Calculated results with some random noise added

Q: What does approximate HSE06 give for Br on interstitial sites carrying total charge -1 in Al2O3 in R-3c (corundum)?
A: The kinetic barrier to long-range diffusion (in all three dimensions) is 1.58 eV.

Q: What does approximate HSE06 give for the Be_Si-Mg_Si complex in 4H-SiC in P63mc?
A: The 0/-1 thermodynamic level (from VBM) is 1.09 eV.

Task: estimate the approximate r2SCAN result for Pt atom at an interstitial site with charge 0 in LaAlO3 (rhombohedral).
Answer: rate-limiting migration barrier (in all three dimensions) 1.08 eV

Task: estimate the approximate HSE06 result for F substituting for O paired with a H interstitial in hafnon, HfSiO4.
Answer: binding energy (positive if they attract) (F_O(+1) + H_i(+1) → F_O–H_i(+2)) -0.16 eV

Q: What does approximate r2SCAN give for Au in interstitial configuration [-1] in BAs (zinc-blende)?
A: The migration barrier (within the (1 1 -1) plane) is 1.98 eV.

Q: What does approximate HSE06 give for a complex of a Hf atom occupying a Si site and N at an O site in low quartz (SiO2)?
A: The binding energy (positive if they attract) (Fermi level at the conduction band's bottom) is 0.1 eV.

Q: What does approximate HSE06 give for B on Al's site next to S on N's site in wurtzite AlN in P63mc?
A: The transition level above valence band (+1/-1) is 5.15 eV.

Task: estimate the approximate HSE06 result for the C_O-Zr_Hf pair in HfO2 in Pca21.
Answer: binding energy (positive if they attract) (C_O(-2) + Zr_Hf(0) → C_O–Zr_Hf(-2)) -0.16 eV

Task: estimate the approximate HSE06 result for Al on La's site next to Hf on La's site in hexagonal La2O3 (remark: the host may rearrange around Al_La–Hf_La(+2)).
Answer: depth of the +2/+1 level below the CBM 4.8 eV

Task: estimate the approximate HSE06 result for a vacant O site beside P in place of one Si atom in zircon, ZrSiO4 (remark: some electrons of P_Si(-3) may be the host's own).
Answer: binding energy evaluated at the host's own trapped electron's level 1.05 eV

Task: estimate the approximate HSE06 result for a nearest-neighbor pair of a V_O vacancy and La in place of one Zr atom in Hf0.5Zr0.5O2 in hafnia's polar orthorhombic form, with Hf and Zr in alternate (001) planes.
Answer: complex binding energy with E_F at the conduction band's bottom 0.51 eV

Task: estimate the approximate HSE06 result for the nearest-neighbour pair of the Ti-on-Mo substitution and Se on the S sublattice in 2H-MoS2.
Answer: equilibrium binding energy at the conduction band's bottom -0.25 eV

Q: What does approximate r2SCAN give for Ti in interstitial configuration carrying total charge +1 in silicon (unpaired electrons: 3)?
A: The kinetic barrier to long-range diffusion (in all three dimensions) is 1.83 eV.

Q: What does approximate HSE06 give for Mg on In's site next to Mg on In's site in cubic In2O3?
A: The 0/-2 thermodynamic level below the CBM is 1.01 eV.

Task: estimate the approximate HSE06 result for the nearest-neighbour pair of the P vacancy and S on the P sublattice in zinc-blende GaP (remark: S_P–v_P(-1) can rearrange into a lower defect; the host may rearrange around S_P–v_P(-1); S_P–v_P can rearrange into a lower defect; v_P can rearrange into a lower defect).
Answer: fixed-charge binding energy (q = -1) 1.25 eV

Task: estimate the approximate HSE06 result for Ga_Al with a neighbouring V_Al in the -3 charge state in AlAs in F-43m (zinc-blende).
Answer: diffusion barrier (in all three dimensions) 2.1 eV

Task: estimate the approximate r2SCAN result for vacancy-assisted Sc on Y sites (with V_Y) carrying total charge -3 in YOF in R-3m (rhombohedral).
Answer: migration barrier (within the (0 0 1) plane) 3.14 eV

Task: estimate the approximate HSE06 result for the 1NN complex of Al at a site normally held by C with one Mg atom in place of a host C atom in C in Fd-3m.
Answer: binding energy of the -1 complex 3.78 eV

Task: estimate the approximate r2SCAN result for Ni(i) carrying total charge 0 in InGaAs2 in P-4m2 (ordered zinc-blende).
Answer: diffusion barrier (in all three dimensions) 0.58 eV

Q: What does approximate HSE06 give for the Mg_Ti-N_O pair in anatase TiO2?
A: The fixed-charge binding energy for Mg_Ti(-2) + N_O(+2) → Mg_Ti–N_O(0) is 0.6 eV.

Task: estimate the approximate HSE06 result for the Be_Ga-Be_Ga pair in β-Ga2O3.
Answer: binding energy (positive if they attract) (Be_Ga(0) + Be_Ga(0) → Be_Ga–Be_Ga(0)) 0.41 eV

Task: estimate the approximate HSE06 result for Al in place of one Y atom next to Ca replacing an Y atom in cubic Y2O3 in Ia-3.
Answer: binding energy evaluated at the conduction band's bottom -0.32 eV

Q: What does approximate HSE06 give for the F interstitial in the first coordination shell of the In-on-Ga substitution in wurtzite GaN (remark: In_Ga–F_i(+1) is lower with its parts further apart; In_Ga–F_i can rearrange into a lower defect; the host may rearrange around In_Ga–F_i(+1); F_i can rearrange into a lower defect)?
A: The binding energy (positive if they attract) (In_Ga(0) + F_i(+1) → In_Ga–F_i(+1)) is -0.52 eV.

Q: What does approximate r2SCAN give for Co(i), q = +1 in CaF2 (fluorite-type, unpaired electrons: 2)?
A: The migration enthalpy (in all three dimensions) is 1.71 eV.